ML estimates for materials that may not exist (not first-principles results):

[ML-DD-RSH-CAM] AgCsO (I4/mmm), H in an interstitial position (remark: further charges may be stable): (1+/0) level relative to the valence band maximum = 3.14 eV
[ML-HSE06] Sr3SiO (Pnma), Sm-for-Sr substitution (remark: further charges may be stable; 4f levels left out): (1+/0) level relative to the valence band maximum = 0.70 eV
[ML-PBE0] MgO, Co-for-Mg substitution (remark: further charges may be stable): (1+/0) level relative to the valence band maximum = 2.18 eV
[ML-r2SCAN with HSE06 band edges] MgNa2Si5O12 pyroxene, I-for-O substitution (remark: further charges may be stable): (1+/0) level relative to the valence band maximum = 5.11 eV
[ML-HSE06] PtZnSr2O5 (Cmc21), missing Zn atom (remark: further charges may be stable): (1+/0) level relative to the valence band maximum = 0.40 eV
[ML-HSE06] Ni5V3Sb5 (C2), interstitial vanadium (remark: further charges may be stable): (1+/0) level relative to the valence band maximum = 0.55 eV
[ML-DD-RSH-CAM] Ga11O15N (P1), missing O atom (remark: further charges may be stable): (1+/0) level relative to the valence band maximum = 3.53 eV
[ML-r2SCAN with HSE06 band edges] SnMgN2 (I-42d), Sb-for-Sn substitution (remark: further charges may be stable): (1+/0) level relative to the valence band maximum = 2.13 eV
[ML-r2SCAN with HSE06 band edges] La5O2NS4 (C2/m), S-on-N antisite (remark: further charges may be stable): (1+/0) level relative to the valence band maximum = 2.22 eV
[ML-HSE06] Al7ScP8 (P3m1), interstitial P (remark: further charges may be stable): (1+/0) level relative to the valence band maximum = 1.12 eV
[ML-HSE06] La6Mo3PdSeO21 (P212121), Mo on La's site (remark: further charges may be stable): (1+/0) level relative to the valence band maximum = 1.93 eV
[ML-DD-RSH-CAM] Ta2O5 (Pnma), interstitial O (remark: further charges may be stable): (1+/0) level relative to the valence band maximum = 2.45 eV
[ML-DD-RSH-CAM] Nb2Bi4O11 (P-1), Nb-on-Bi antisite (remark: further charges may be stable): (1+/0) level relative to the valence band maximum = 3.68 eV
[ML-r2SCAN with HSE06 band edges] TlMgF5 (C2221), S-for-F substitution (remark: further charges may be stable): (1+/0) level relative to the valence band maximum = 3.12 eV
[ML-DD-RSH-CAM] Ta2CaO6 (Pbcn), H in an interstitial position (remark: further charges may be stable): (1+/0) level relative to the valence band maximum = 5.55 eV
[ML-HSE06] HgRbF3 (Pnma), S-for-F substitution (remark: further charges may be stable): (1+/0) level relative to the valence band maximum = 1.37 eV